| Crystal | Space group | Theory | Net magnetic moment [μB/atom] |
|---|---|---|---|
| LiPtGa | P6_3/mmc | ML-DFT (r2SCAN) | 0.00 |